# A fitted model's guesses for known or invented materials

* film of WO3 (001) [P4/nmm] on NaF (100) [Fm-3m]: ML-r2SCAN+rVV10 (remark: this method failed a lab check) interfacial work of separation 0.17 J/m^2
* ScFe2 deposited on ZnO (0001): ML-DFT (r2SCAN) interface energy -3.74 J/m^2
* Ni5GaZn6Al4(10-13) surface (P3m1): ML-DFT (r2SCAN) electron work function 4.53 eV
* C6H14N8O2 (P-4m2): ML-r2SCAN+rVV10 electron band mass 4.9 m₀
* PaNaRb2S4(001) surface (P2/m), from the bulk band edges: ML-r2SCAN+rVV10 ionization energy 2.60 eV
* Al4MgS7(001) surface (Pmn2_1): ML-DFT (r2SCAN) surface energy γ 0.41 J/m^2
* LaMnC (Pnma), C and Mn on each other's sites, charge: 0: ML-DFT (r2SCAN) formation energy of a close antisite pair 2.71 eV
* Cs4RhO5 (P21/m), interstitial H: ML-hybrid DFT (HSE06) (remark: further charges may be stable) acceptor ionization energy (-/0) 1.95 eV
* a-Co59Fe21B20 (at.%): ML-DFT (r2SCAN) (remark: a learned potential made the glass; the modulus is about 15% above a fully relaxed glass's) Young's modulus 179 GPa
* BeCdS2(110) surface (Pmc2_1): an ML model of the study of adsorption in HSE06+D4 (starting from r2SCAN's structures) adsorption energy E_ads of CH3 calculated using HSE06 with the D4 dispersion correction 1.58 eV
* Cr9Cd3S16 (P6_3mc), neutral vacancy on the S sublattice (V(S)), S-rich: ML-DFT (r2SCAN) ΔEf 2.67 eV
* Ba0.5Pb0.5Hf0.75Ti0.25O3/SrZr0.5Hf0.5O3 on SrHf0.5Ti0.5O3(001): an ML model of a dielectric-dependent hybrid with spin–orbit coupling (remark: this method failed a lab check) valence band offset of the first layer with respect to the second layer 1.04 eV
* In31NbSb32 (P-43m): ML-r2SCAN+rVV10 predicted bandgap energy 0.07 eV
* Sr2MnAlN3 (P63mc): ML-DFT (r2SCAN) predicted bandgap energy 0.51 eV
* diantimony tetroxide(010) surface (Pnna), from the bulk band edges: ML-hybrid DFT (HSE06) ionization energy 6.11 eV
* Bi (0001) [R-3m] contact on Ag2SiS3 (001) [P2_1/c]: ML-r2SCAN+rVV10 with HSE06 band edges (remark: this method failed a lab check) n-SBH 1.16 eV
* Mg3La deposited on GaN (000-1): ML-r2SCAN with HSE06 band edges (remark: this method failed a lab check) n-SBH 0.28 eV
* Be3TeSe2 (Imm2): ML-r2SCAN+rVV10 G 52 GPa
* crystalline Ni3Ru on a-HfO2: ML-DFT (r2SCAN) (remark: a learned potential made the glass; this method failed a lab check) effective metal work function 4.65 eV
* La2Al15Pd4Au15 (Cmmm): ML-DFT (r2SCAN) Drude plasma energy ħΩ_p 4.55 eV
* CuNbAs2O8 (P2_1/m): ML-DFT (r2SCAN) bulk modulus K 34.9 GPa
* monolayer MoS2 in contact with AuAl2 (111): ML-r2SCAN+rVV10 with HSE06 band edges (remark: this method failed a lab check) n-SBH 0.49 eV
* SnSi23O48 (C2/m), vacancy on the O sublattice (V(O)): ML-DD-RSH-CAM (remark: further charges may be stable) (0/+) thermodynamic transition level above the valence band edge 4.40 eV
* non-crystalline Al0.84Hf0.16O0.63N0.63: ML-r2SCAN with HSE06's shift (remark: a learned potential made the glass; this method failed a lab check) predicted Tauc gap energy ET 4.10 eV
* Si3NbSb2As2 (P3m1): ML-DFT (r2SCAN) G 33.6 GPa
* Os3Ru (P-6m2): ML-DFT (r2SCAN) E_form 0.04 eV per atom
* Rh9CoFe2(110) surface (P4/mmm): ML-DFT (r2SCAN) surface energy γ 2.46 J/m^2
* non-crystalline Ge26Sb42S32 (at.%): ML-r2SCAN+rVV10 (remark: a learned potential made the glass) Young's modulus 32.8 GPa
* CoAsS (010) [Pca2_1]/Sb2Se3 (100) [Pnma] heterointerface, coincidence cell 2: ML-r2SCAN+rVV10 with HSE06 band edges valence band offset of the film with respect to the substrate -0.18 eV
* ZnPt12Ti3 (P4/mmm): ML-DFT (r2SCAN) predicted bandgap energy 0.00 eV
* Ti7ZrRa8O24 (I4mm), V(O) migration, ion charge: -2, path: the easiest: ML-r2SCAN on a learned potential's paths migration energy ΔEm 0.72 eV
* Ca0.5Sr0.5TiO3/KTa0.5Nb0.5O3 on KNbO3(001): an ML model of a dielectric-dependent hybrid with spin–orbit coupling (remark: this method failed a lab check) conduction band offset of the second layer with respect to the first layer -0.44 eV